Rb3Cu2Br7 (Ccce), (312) surface, from the bulk band edges by ML-HSE -> ionization energy 6.7 eV
BaNa2CuV2O8 (P1), (010) surface, from the bulk band edges by ML-r²SCAN -> ionization energy 5.9 eV
NiMn(SO4)2 (P-3m1), (10-12) surface, from the bulk band edges by ML-r2SCAN+U -> ionization energy 8.0 eV
Ba2AlUO6 (Fm-3m), (210) surface, from the bulk band edges by ML-r2SCAN+U -> ionization energy 3.9 eV
LuAcO3 (Pnma), (100) surface, from the bulk band edges by ML-HSE -> ionization energy 6.3 eV
CdS2 (Pa-3), (100) surface, from the bulk band edges by ML-HSE -> ionization energy 5.5 eV
manganese phosphorus trisulfide (MnPS3) (C2/m), (001) surface, from the bulk band edges by ML-r2SCAN+rVV10 -> ionization energy 6.1 eV
RbMgAlSb2 (C2/m), (20-1) surface, from the bulk band edges by ML-HSE -> ionization energy 3.5 eV
ZnAl2GeSe6 (C2), (112) surface, from the bulk band edges by ML-r2SCAN+rVV10 -> ionization energy 6.3 eV
AgAlV2O7 (P-1), (001) surface, from the bulk band edges by ML-r2SCAN+U -> ionization energy 6.9 eV
GaSiTe (R-3m), (10-110) surface, from the bulk band edges by ML-r2SCAN+rVV10 -> ionization energy 4.8 eV
Mn5SnBr12 (C2/c), (510) surface, from the bulk band edges by ML-HSE -> ionization energy 6.7 eV